ML-r²SCAN predicts that Nb21Mo2S [P2/m] has an ε2 at 2 eV excluding the intraband (Drude) term of 24.1.

ML-r²SCAN gives Ca6La2Mn4Al5 [R-3m] an ε2 at 2 eV excluding the intraband (Drude) term of 15.7.

ML-r²SCAN predicts that PuSb3 [Cmcm] has an ε2 at 2 eV excluding the intraband (Drude) term of 20.7.

ML-r²SCAN gives La2NiCo2 [C2/m] an ε2 at 2 eV excluding the intraband (Drude) term of 25.2.

ML-r²SCAN gives ScCoRh4Ga2 [P4/mmm] an ε2 at 2 eV excluding the intraband (Drude) term of 24.0.

ML-r²SCAN predicts that MgPtRh [Pnma] has an ε2 at 2 eV excluding the intraband (Drude) term of 23.7.

ML-r²SCAN gives ordered Zr0.5Hf0.5Al2 [P4/mmm] an ε2 at 2 eV excluding the intraband (Drude) term of 24.0.

ML-r²SCAN predicts that La2Cu3Zn4Rh [P-4m2] has an ε2 at 2 eV excluding the intraband (Drude) term of 15.5.

ML-r²SCAN predicts that TiPdCu [C2/c] has an ε2 at 2 eV excluding the intraband (Drude) term of 20.7.

ML-r²SCAN predicts that Ti2CoY [P4/mmm] has an ε2 at 2 eV excluding the intraband (Drude) term of 19.9.

ML-r²SCAN predicts that ordered Ta1.5Nb0.5Co [Fmm2] has an ε2 at 2 eV excluding the intraband (Drude) term of 29.0.

ML-r²SCAN predicts that ScGa2Au4Al [R-3m] has an ε2 at 2 eV excluding the intraband (Drude) term of 20.3.

ML-r²SCAN predicts that YGa2Au4Al [R-3m] has an ε2 at 2 eV excluding the intraband (Drude) term of 19.5.

ML-r²SCAN predicts that YCoSi2 [P63/mmc] has an ε2 at 2 eV excluding the intraband (Drude) term of 10.9.

ML-r²SCAN predicts that Al2ZnGa [P4/mmm] has an ε2 at 2 eV excluding the intraband (Drude) term of 31.8.

ML-r²SCAN predicts that Ti6AlBi [Amm2] has an ε2 at 2 eV excluding the intraband (Drude) term of 22.4.